- a-SiO₂/a-HfO₂ heterostructure with a ternary oxide interlayer of 50 cation% Ga and 50 cation% Mo: ML-r²SCAN (remark: a learned potential made the glass; this method failed a lab check; the HfO2 is largely crystalline) Vth shift -0.018 V
- AgLi₂TaTi₂ [P4/mmm], (001) surface plane: ML-GGA-PBEsol surface energy σ 0.75 J m-2
- IrSr₆Zn₂ [P2₁/c]: ML-r²SCAN G-modulus 9.8 GPa
- amorphous Sn39Zr25Y18Ge18 oxide: ML-r²SCAN with HSE06's shift (remark: a learned potential made the glass; this method failed a lab check) predicted Tauc-plot optical bandgap 3.89 eV
- a-WO₃–Al₂O₃–P₂O₅ (68.4 mol% WO₃, 28.9 mol% Al₂O₃, 2.6 mol% P₂O₅): ML-r²SCAN+rVV10 (remark: a learned potential made the glass) modulus of elasticity in tension 52.5 GPa
- hexagonal SrP(101̄0)/orthorhombic TcP₃(100) heterojunction: ML-r²SCAN+rVV10 with HSE06 band edges valence band offset (film relative to the substrate) -0.05 eV
- Sc6IrMg5 [Cmmm]: ML-r²SCAN unscreened plasma frequency 2.76 eV
- SrZrO₃/Sr₀.₅Pb₀.₅Sn₀.₅Ti₀.₅O₃ heterojunction, strained to KNbO₃ (001): an ML model of a dielectric-dependent hybrid+SOC (remark: this method failed a lab check) valence band offset (first layer relative to the second layer) -1.23 eV
- ScSn₂/AlN(0001) interface: ML-r²SCAN with HSE06 band edges (remark: this method failed a lab check) electron barrier height 2.41 eV
- a-Al₀.₇₄Hf₀.₁₆Si₀.₁O₁.₄₄N₀.₁₃: ML-r²SCAN with HSE06's shift (remark: a learned potential made the glass; this method failed a lab check) predicted Tauc-plot optical bandgap 5.37 eV
- amorphous Ge89Ca6Al5 oxide: ML-r²SCAN+rVV10 (remark: a learned potential made the glass) modulus of elasticity in tension 50.0 GPa
- Fe2P-type Pd₂Si(0001)/brownmillerite Ca₂Al₂O₅(010) contact: ML-r²SCAN+rVV10 with HSE06 band edges (remark: this method failed a lab check) electron barrier height 2.07 eV
- La₂O₅Zr [Pnma], (101) surface plane: ML-r²SCAN VBM depth below vacuum 5.44 eV
- 1L-Sb₂Te₃ in contact with Bi(0001): ML-r²SCAN+rVV10 unrelaxed W_sep 0.34 J m-2
- As₂CuLa [P4/nmm]: ML-r²SCAN E_form -1.00 eV per atom
- a-SiO₂–MgO–Al₂O₃ (56.5 mol% SiO₂, 38.7 mol% MgO, 4.7 mol% Al₂O₃): ML-r²SCAN (remark: a learned potential made the glass) energy of formation -2.94 eV per atom
- NRuSc [Ibam], (001) surface plane: ML-r²SCAN E_vac − EF 2.28 eV
- crystalline NbWC₂ on top of a-Al₂O₃, with 2 interfacial O atoms per nm²: ML-r²SCAN (remark: a learned potential made the glass; this method failed a lab check) effective work function of the metal on the dielectric 5.19 eV
- a-Si₅₅Fe₄₅ (mass density 2.266 g cm⁻³): ML-r²SCAN+rVV10 (remark: a learned potential made the glass) modulus of elasticity in tension 180 GPa
- In0.5Ga0.5As0.5625P0.4375/In0.25Al0.625Ga0.125P on In0.3125Al0.6875P(001): ML-HSE06+SOC (remark: this method failed a lab check) valence band offset (first layer relative to the second layer) 0.79 eV
- Cr₃HoO₆ [R3]: ML-r²SCAN+U+rVV10 (remark: 4f levels left out) predicted band gap 2.99 eV
- K2CaP2O7 [C2/c]: ML-HSE ion-clamped dielectric constant 2.37
- Hg₃MgTe₄ [P4̄3m], (110) surface plane: ML-r²SCAN+rVV10 VBM depth below vacuum 5.38 eV
- Pt2Ge on AlGaSb2(001): ML-r²SCAN with HSE06 band edges (remark: this method failed a lab check) electron barrier height 0.50 eV
- MoFe on amorphous Al2O3: ML-r²SCAN (remark: a learned potential made the glass) rigid work of separation 2.34 J m-2
- AgPt₁₂Sn₃ [Pc]: ML-r²SCAN E_form -0.28 eV per atom
- Al₂Ir₈PtSnY₄ [P4/mmm]: ML-GGA-PBEsol predicted band gap 0.00 eV
- As₂Si₂TiV [P3̄m1], (022̄1) surface plane: an ML model of the study of adsorption in HSE06+D4 (starting from r²SCAN's structures) HSE06-D4 Ead of H -0.51 eV
- Cu₃Fe₈O₃Te₉Zn [R3m]: ML-r²SCAN+rVV10 unscreened plasma frequency 0.71 eV
- NpO₆Yb₂ [P4₂/mnm], (100) surface plane, from the bulk band edges: ML-r²SCAN+U VBM depth below vacuum 6.81 eV
- GaIn₃Ti₄ [P4/mmm], V_{In}× center, μ_In at the In-rich limit: ML-r²SCAN ΔEf 2.18 eV
- 4H-SiC–a-P₀.₆N₀.₄O₂.₁ interface: ML-r²SCAN with hybrid band edges (remark: a learned potential made the glass; this method failed a lab check) conduction band offset (insulator relative to the semiconductor) 3.56 eV